Ga2Mo2O6Se3 in C222, at 300 K by ML-r2SCAN+rVV10 → 4ph percentage of the scattering rate of heat-carrying modes 11.7
Cr2LaO8Tl in P4/nnc, at 300 K by ML-r²SCAN → 4ph percentage of the scattering rate of heat-carrying modes 20.4
CoCsS2 in P63/mmc, at 300 K by ML-r²SCAN → 4ph percentage of the scattering rate of heat-carrying modes 10.7
AgAlTe2 in I-42d, at 300 K by ML-r2SCAN+rVV10 → 4ph percentage of the scattering rate of heat-carrying modes 27.6
Li2GaAlO4 in P2/m, at 300 K by ML-r²SCAN → 4ph percentage of the scattering rate of heat-carrying modes 8.9
Ba2Lu2(B2O5)(BO3)2 in C2/c, at 300 K by ML-r²SCAN → 4ph percentage of the scattering rate of heat-carrying modes 18.3
ZnTiSb2O6 in P1, at 300 K by ML-r²SCAN → 4ph percentage of the scattering rate of heat-carrying modes 18.3
CoMgO8Te2 in P1, at 300 K by ML-r2SCAN+U → 4ph percentage of the scattering rate of heat-carrying modes 4.55
Ca2GaGeN in P21/m, at 300 K by ML-r²SCAN → 4ph percentage of the scattering rate of heat-carrying modes 6.4
CuO6STl4 in P-1, at 300 K by ML-r²SCAN → 4ph percentage of the scattering rate of heat-carrying modes 23.3
CrSmTe3 in Pnma, at 300 K by ML-r²SCAN → 4ph percentage of the scattering rate of heat-carrying modes 8.0
Al4N5Y in R3m, at 300 K by ML-r²SCAN → 4ph percentage of the scattering rate of heat-carrying modes 2.90
O6SnV2 in P-1, at 300 K by ML-r2SCAN+U → 4ph percentage of the scattering rate of heat-carrying modes 3.74
O5PSb in C2/c, at 300 K by ML-r²SCAN → 4ph percentage of the scattering rate of heat-carrying modes 23.0
CaFeO12P3Ti in R3c, at 300 K by ML-r2SCAN+U → 4ph percentage of the scattering rate of heat-carrying modes 27.4
LaScS3 in Pnma, at 300 K by ML-r²SCAN → 4ph percentage of the scattering rate of heat-carrying modes 7.9